Properties predicted by machine learning for possibly hypothetical materials (not first-principles results)

ML-r2SCAN+rVV10 with HSE06 band edges run on MgI2(0001)/CuInS2(101) junction finished: ΔE_v (MgI2 relative to CuInS2) = -0.93 eV
ML-r2SCAN+rVV10 with HSE06 band edges run on Rb2O(111)/BaZrO3(100) junction finished: ΔE_v (Rb2O relative to BaZrO3) = 1.89 eV
ML-r2SCAN+rVV10 with HSE06 band edges run on HfSe2(0001)/Sm2O2S(0001) junction (remark: 4f levels left out) finished: ΔE_v (HfSe2 relative to Sm2O2S) = -0.06 eV
ML-r2SCAN+rVV10 with HSE06 band edges run on Li2ZrF6(10-10)/ScAlN2(010) [wurtzite (10-10)] junction finished: ΔE_v (Li2ZrF6 relative to ScAlN2) = -6.04 eV
ML-r2SCAN+rVV10 with HSE06 band edges run on CaI2(0001)/K2PtS2(011) junction finished: ΔE_v (CaI2 relative to K2PtS2) = -3.04 eV
ML-r2SCAN+rVV10 with HSE06 band edges run on Hg2GeSe4(001)/K2Se(110) junction finished: ΔE_v (Hg2GeSe4 relative to K2Se) = 0.01 eV
ML-r2SCAN+rVV10 with HSE06 band edges run on AuBr(001)/YCuS2(100) junction finished: ΔE_v (AuBr relative to YCuS2) = 0.13 eV
ML-r2SCAN+rVV10 with HSE06 band edges run on MgMoN2(0001)/RbPrSe2(0001) junction (remark: 4f levels left out) finished: ΔE_v (MgMoN2 relative to RbPrSe2) = 1.99 eV